Estimated by a model fitted to DFT

- Fm-3m Ni(110) on I4/mcm Cr5B3(101): ML-predicted r²SCAN+rVV10 work per unit area to separate the interface into two free surfaces 4.91 J/m²
- I4/mmm Bi2O2Se(103) on Ia-3 Mg3P2(110): ML-predicted r²SCAN+rVV10 work per unit area to separate the interface into two free surfaces 1.33 J/m²
- SrSn(010) [Cmcm] on a Mo(111) [Im-3m] substrate: ML-predicted r²SCAN+rVV10 work per unit area to separate the interface into two free surfaces 1.75 J/m²
- P4/mmm FePt(101) on I41/amd CaCrO4(100): ML-predicted r²SCAN+rVV10 (remark: this method failed a lab check: work of separation) work per unit area to separate the interface into two free surfaces 0.88 J/m²
- AuSn4(001) [Ccce] on a Bi(01-12) [R-3m] substrate: ML-predicted r²SCAN+rVV10 work per unit area to separate the interface into two free surfaces 0.75 J/m²
- R3m KNO3(11-20) on Fm-3m Na2Se(111): ML-predicted r²SCAN+rVV10 work per unit area to separate the interface into two free surfaces 0.33 J/m²
- Ag(001)/NbB(111) (CrB type) interface: ML-predicted r²SCAN+rVV10 (remark: this method has passed no lab check, and failed one on pairs that react) reversible work per unit area to separate the interface into two free surfaces 2.64 J/m²
- TaN(100) [Fm-3m] on a KAs(001) [P212121] substrate: ML-predicted r²SCAN+rVV10 (remark: this method failed a lab check: work of separation) work per unit area to separate the interface into two free surfaces 0.41 J/m²
- P6322 Ni3N(11-21) on P63/mmc Hf(10-11): ML-predicted r²SCAN+rVV10 work per unit area to separate the interface into two free surfaces 5.94 J/m²
- Y2BiO2(001) [I4/mmm] on a LaPb3(110) [Pm-3m] substrate: ML-predicted r²SCAN+rVV10 work per unit area to separate the interface into two free surfaces 1.86 J/m²
- Ti5Si3(10-10) [P63/mcm] on a CuI(110) [F-43m] substrate: ML-predicted r²SCAN+rVV10 (remark: this method failed a lab check: work of separation) work per unit area to separate the interface into two free surfaces 1.95 J/m²
- BiF3(010) [Pnma] on a BaAl2Te4(100) [P4/nbm] substrate: ML-predicted r²SCAN+rVV10 work per unit area to separate the interface into two free surfaces 0.41 J/m²
- Pt(111)/SrF2(111) (fluorite type) interface: ML-predicted r²SCAN+rVV10 (remark: this method failed a lab check: a work of adhesion's change between two substrates) reversible work per unit area to separate the interface into two free surfaces 0.58 J/m²
- MgAg(100) [Pm-3m] on a KGa3(112) [I-4m2] substrate: ML-predicted r²SCAN+rVV10 (remark: this method failed a lab check: work of separation) work per unit area to separate the interface into two free surfaces 1.43 J/m²
- TiN(001) on TaB(111) (CrB structure): ML-predicted r²SCAN+rVV10 (remark: this method has passed no lab check, and failed one on pairs that react) reversible work per unit area to separate the interface into two free surfaces 2.4 J/m²
- CuZn(110)/Al-terminated AlB2(0001) (aluminium diboride type) interface: ML-predicted r²SCAN+rVV10 (remark: this method has passed no lab check, and failed one on pairs that react) reversible work per unit area to separate the interface into two free surfaces 2.58 J/m²
- La10Si8O3(10-10) [P6/mmm] on a LuIr2(111) [Fd-3m] substrate: ML-predicted r²SCAN+rVV10 work per unit area to separate the interface into two free surfaces 3.49 J/m²
- Sb2S3(100) [Pnma] on a NaYS2(10-14) [R-3m] substrate: ML-predicted r²SCAN+rVV10 work per unit area to separate the interface into two free surfaces 0.31 J/m²
- TeO2(101) [P41212] on an YOF(0001) [R-3m] substrate: ML-predicted r²SCAN+rVV10 work per unit area to separate the interface into two free surfaces 0.36 J/m²
- Bi3Se4(0001) [R-3m] on a SrTiO3(110) [Pm-3m] substrate: ML-predicted r²SCAN+rVV10 (remark: this method failed a lab check: work of separation) work per unit area to separate the interface into two free surfaces 0.34 J/m²
- Os(10-11) [P63/mmc] on a PdSi(101) [Pnma] substrate: ML-predicted r²SCAN+rVV10 work per unit area to separate the interface into two free surfaces 4.29 J/m²
- Ca2AsI(0001) [R-3m] on a CaP(10-10) [P-62m] substrate: ML-predicted r²SCAN+rVV10 work per unit area to separate the interface into two free surfaces 0.72 J/m²
- P21/m PbTi3O7(001) on R-3m KErS2(0001): ML-predicted r²SCAN+rVV10 work per unit area to separate the interface into two free surfaces 0.9 J/m²
- P42/mnm GeO2(100) on Pnnm CaCl2(010): ML-predicted r²SCAN+rVV10 work per unit area to separate the interface into two free surfaces 0.36 J/m²
- NiMnSb(100) [F-43m] on a FeNi3(110) [Pm-3m] substrate: ML-predicted r²SCAN+rVV10 work per unit area to separate the interface into two free surfaces 3.69 J/m²
- NbP(001) [I41md] on a ZrTe3(001) [P21/m] substrate: ML-predicted r²SCAN+rVV10 work per unit area to separate the interface into two free surfaces 2.29 J/m²
- CuTe(001) [Pmmn] on a SrY2O4(101) [Pnma] substrate: ML-predicted r²SCAN+rVV10 (remark: this method failed a lab check: work of separation) work per unit area to separate the interface into two free surfaces 0.29 J/m²
- Rh(110) [Fm-3m] on a LuNiSb(110) [F-43m] substrate: ML-predicted r²SCAN+rVV10 (remark: this method failed a lab check: work of separation) work per unit area to separate the interface into two free surfaces 3.44 J/m²
- Ta2N(0001) [P-31m] on a WC(10-10) [P-6m2] substrate: ML-predicted r²SCAN+rVV10 work per unit area to separate the interface into two free surfaces 6.36 J/m²
- PrCd(111) [Pm-3m] on a Ni3S2(10-11) [R32] substrate: ML-predicted r²SCAN+rVV10 work per unit area to separate the interface into two free surfaces 2.52 J/m²
- LaPd3(111) [Pm-3m] on a TiSe2(0001) [P-3m1] substrate: ML-predicted r²SCAN+rVV10 work per unit area to separate the interface into two free surfaces 1.65 J/m²
- CaO(100) [Fm-3m] on a BaS(100) [Fm-3m] substrate: ML-predicted r²SCAN+rVV10 work per unit area to separate the interface into two free surfaces 0.45 J/m²